Machine-learning estimates, not calculations

Calculations on Pd(001) on VSi-ended V3Si(001) (A15 structure) with ML-r2SCAN+rVV10 (remark: this method has passed no lab check, and failed one on pairs that react) yield a work of separation W_sep of 4.64 J/m^2.
With ML-r2SCAN+rVV10, we obtain for TaB2 (10-11) on a MgPd (110) substrate a work of separation W_sep of 2.79 J/m^2.
Calculations on PbTi3O7 (100) on a Sr2SnS4 (100) substrate with ML-r2SCAN+rVV10 yield a work of separation W_sep of 0.89 J/m^2.
Calculations on Ti (10-11) on a GeS (100) substrate with ML-r2SCAN+rVV10 (remark: this method failed a lab check: work of separation) yield a work of separation W_sep of 3.37 J/m^2.
With ML-r2SCAN+rVV10, we obtain for InTe (111) on a SrZn2As2 (0001) substrate (remark: this method failed a lab check: work of separation) a work of separation W_sep of 0.79 J/m^2.
With ML-r2SCAN+rVV10, we obtain for bcc W (110) on a Zr2Ni (110) substrate a work of separation W_sep of 4.66 J/m^2.
With ML-r2SCAN+rVV10, we obtain for Pbcn CaNb2O6(100) on Cmc21 Ge2ON2(100) a work of separation W_sep of 1.55 J/m^2.
With ML-r2SCAN+rVV10, we obtain for ZrB12 (110) on a RhF3 (01-12) substrate (remark: this method failed a lab check: work of separation) a work of separation W_sep of 2.18 J/m^2.
With ML-r2SCAN+rVV10, we obtain for I-43d Y2C3(100) on Fm-3m GeTe(100) (remark: this method failed a lab check: work of separation) a work of separation W_sep of 1.58 J/m^2.
Calculations on Ba3As2O8 (0001) on a K2SO4 (100) substrate with ML-r2SCAN+rVV10 yield a work of separation W_sep of 0.73 J/m^2.
Calculations on Gd2O3 (110) on a SiGe (110) substrate with ML-r2SCAN+rVV10 yield a work of separation W_sep of 1.78 J/m^2.
With ML-r2SCAN+rVV10, we obtain for Pb (100) on a Ra (100) substrate a work of separation W_sep of 1.18 J/m^2.